Compound  Space group  System  Functional  Electron effective mass [m₀]
trigonal Mo₂O₃₆Sc₁₈W  P3̄, No. 147  -  ML-r²SCAN  11.8
monoclinic ISbSe  C2/m, No. 12  carriers: electrons  ML-HSE06 with spin-orbit coupling where it matters, over all directions  0.31
monoclinic Br₈Fe₂Ir  Cm, No. 8  -  ML-r2SCAN+U  19.6
triclinic C₁₆H₂₈Mg₃As₂O₂₄  P1̄, No. 2  -  ML-r2SCAN+rVV10  6.9
orthorhombic LiNaNp₂S₄  Cmcm, No. 63  -  ML-r²SCAN  0.57
RbNa2CrO4  I-42m  -  ML-r2SCAN+U  4.7
hexagonal CrN₂  P6̄m2, No. 187  -  ML-r²SCAN  1.16
monoclinic Ca₂PaRb₃Se₆  C2/m, No. 12  -  ML-r2SCAN+rVV10  22.7
triclinic CrH₁₀N₄O₈S₂  P1̄, No. 2  -  ML-r2SCAN+rVV10  12.2
orthorhombic Cl₃₀H₆Pu₂Th₃Tl₄  Ima2, No. 46  -  ML-r2SCAN+rVV10  32
AgGeBO4  I-4  -  ML-r²SCAN  0.45
orthorhombic K₂O₈S₂Sn  Pccn, No. 56  -  ML-r²SCAN  2.14
monoclinic C₁₄H₁₈Ag₂I₄N₂  Pc, No. 7  -  ML-r2SCAN+rVV10  5.2
orthorhombic Cs₃K₂O₁₆P₃Zn₆  Pnma, No. 62  -  ML-r²SCAN  0.47
orthorhombic F₅InPa  Imma, No. 74  -  ML-r²SCAN  9.9
cubic O₅SiSr₃  P4̄3m, No. 215  -  ML-r²SCAN  0.45